Surrogate-model predictions

Task: estimate the ML-r2SCAN+rVV10 result for RuB$_2$(100) [Pmmn] on Rb$_2$S(111) [Fm-3m] (remark: this method failed a lab check: work of separation).
Answer: ideal work of separation 0.68 J m-2

Task: estimate the ML-r2SCAN+rVV10 result for Ni(001) on PtSi(011) (MnP structure) (remark: this method has passed no lab check, and failed one on pairs that react).
Answer: ideal work of separation 3.66 J m-2

Task: estimate the ML-r2SCAN+rVV10 result for P-6m2 ZrTe(10-10) on Pmmn Cu3Ge(100).
Answer: ideal work of separation 0.76 J m-2

Q: What does ML-r2SCAN+rVV10 give for VIr$_3$(111) [Pm-3m] on Mo$_2$C(010) [Pbcn]?
A: The ideal work of separation is 5.23 J m-2.

Task: estimate the ML-r2SCAN+rVV10 result for NiO(100) [Fm-3m] on Mg$_2$Sn(110) [Fm-3m].
Answer: ideal work of separation 0.7 J m-2

Q: What does ML-r2SCAN+rVV10 give for ZrW$_2$(111) [Fd-3m] on La$_2$Pd$_2$O$_5$(110) [P4$_2$/m] (remark: this method failed a lab check: work of separation)?
A: The ideal work of separation is 4.18 J m-2.

Q: What does ML-r2SCAN+rVV10 give for ThNi$_2$(10-10) [P6/mmm] on Sr$_2$Ta$_2$O$_7$(010) [Cmcm] (remark: this method failed a lab check: work of separation)?
A: The ideal work of separation is 1.6 J m-2.

Task: estimate the ML-r2SCAN+rVV10 result for TiTc(111) [Pm-3m] on B(10-11) [R-3m] (remark: this method failed a lab check: work of separation).
Answer: ideal work of separation 4.46 J m-2

Task: estimate the ML-r2SCAN+rVV10 result for Ba$_3$SiO$_5$(112) [I4/mcm] on RbSmO$_2$(10-14) [R-3m].
Answer: ideal work of separation 0.59 J m-2

Task: estimate the ML-r2SCAN+rVV10 result for Nb$_2$C(201) [Pnma] on AlN(10-10) [P6$_3$mc] (remark: this method failed a lab check: work of separation).
Answer: ideal work of separation 2.73 J m-2

Task: estimate the ML-r2SCAN+rVV10 result for a Cd(0001)/zircon-structured HfSiO$_4$(101) stack (remark: this method failed a lab check: a work of adhesion's change between two substrates).
Answer: ideal work of separation 0.82 J m-2

Task: estimate the ML-r2SCAN+rVV10 result for YbSi$_2$(10-11) [P6/mmm] on Pt(110) [Fm-3m].
Answer: ideal work of separation 4.69 J m-2